crystal; space group; system; theory; remark; result
Cs2SiSe3; C2/m; at 300 K; ML-r2SCAN+rVV10; -; isotopically pure lattice thermal conductivity 0.42 W/(m K)
SrLi5I6Br; Fm-3m; -; ML-r2SCAN+rVV10; -; hole mass 1.29 m_e
Cs2KSbCl6; Fm-3m; -; ML-r2SCAN+rVV10; -; hole mass 2.50 m_e
rhombohedral Sr₂Hf₃Ge₃Rh₃Au₄; No. 148; -; ML-r²SCAN; -; plasma frequency 2.53 eV
tetragonal RhCrAlLi₃O₇ (100); No. 102; -; ML-r²SCAN; -; work function 4.97 eV
amorphous 61ZnO–32SiO₂–7SnO₂ (mol%); -; -; ML-r²SCAN; a learned potential made the glass; static dielectric constant 9.6
orthorhombic Sc₄CO (100); No. 74; -; ML-r²SCAN; -; work function 3.26 eV
amorphous La48Y40Sr12 oxynitride with 40% N; -; -; ML-r2SCAN with HSE06's shift; "a learned potential made the glass; this method failed a lab check"; predicted Tauc gap 2.76 eV
Cu2InGaO4; P-3m1; Hg on In's site, in the growth that favours it most; ML-r2SCAN with HSE06 band edges; further charges may be stable; formation energy with Fermi level in mid gap 0.95 eV
monoclinic Ga₂O₃ (100)/TlCl (110) heterointerface, lattice match 2; -; -; ML-r2SCAN+rVV10 with HSE06 band edges; -; valence offset (film less substrate) -1.64 eV
orthorhombic Ga₅PtTi₆; No. 71; -; ML-r²SCAN; -; bulk modulus 135 GPa
triclinic ZnMn₃Ca₂O₉; No. 2; -; ML-r²SCAN; -; bulk modulus 159 GPa
amorphous As37Ag17S46; -; -; ML-r2SCAN with HSE06's shift; "a learned potential made the glass; this method failed a lab check"; predicted Tauc gap 1.30 eV
tetragonal Sn₂Ta₂SbTe; No. 129; -; ML-r2SCAN+rVV10; -; predicted band gap 0.00 eV
ML α-In₂Se₃ (octahedral In down) in contact with Ta₂Se; -; -; ML-r2SCAN+rVV10; -; unrelaxed work of separation 0.41 J/m²
a-Si₂₁S₅₀Se₂₉; -; -; ML-r2SCAN+rVV10; a learned potential made the glass; density 2.57 g/cm³